ML estimates for known or invented materials:

ML-r2SCAN shifted to the HSE06 gap predicts that MgRb$_{6}$O$_{4}$ in No. 186 has an Abbe number (ν$_{d}$) of 14.9.

ML-r2SCAN shifted to the HSE06 gap predicts that HfO$_{7}$N$_{2}$ in No. 62 has an Abbe number (ν$_{d}$) of 36.0.

ML-r2SCAN+rVV10 shifted to the HSE06 gap gives Ba2InGaO5 in Imma an Abbe number (ν$_{d}$) of 27.5.

ML-r2SCAN+U shifted to the HSE06 gap gives V$_{2}$Pb$_{2}$MgO$_{8}$ in No. 38 an Abbe number (ν$_{d}$) of 21.7.

ML-r2SCAN shifted to the HSE06 gap gives Cs2Sn(WO3)2 in C2/m an Abbe number (ν$_{d}$) of 9.5.

ML-r2SCAN shifted to the HSE06 gap predicts that NbCa$_{2}$TlO$_{6}$ in No. 14 has an Abbe number (ν$_{d}$) of 20.5.

ML-r2SCAN+U shifted to the HSE06 gap gives Li3UO4 in P2/c an Abbe number (ν$_{d}$) of 35.4.

ML-r2SCAN with independent particles and HSE06's gap gives Y$_{2}$Pb$_{4}$O$_{7}$ in No. 167 an Abbe number (ν$_{d}$) of 12.8.

ML-r2SCAN shifted to the HSE06 gap gives Np$_{3}$NaTl$_{4}$O$_{12}$ in No. 229 an Abbe number (ν$_{d}$) of 13.2.

ML-r2SCAN shifted to the HSE06 gap predicts that NaSr3Gd(AsO4)3F in P-3 has an Abbe number (ν$_{d}$) of 60.6.

ML-r2SCAN shifted to the HSE06 gap predicts that Tl$_{2}$SnP$_{2}$O$_{8}$ in No. 147 has an Abbe number (ν$_{d}$) of 36.0.

ML-r2SCAN shifted to the HSE06 gap gives Ba3Sm2In2GeF18 in Pnma an Abbe number (ν$_{d}$) of 36.1.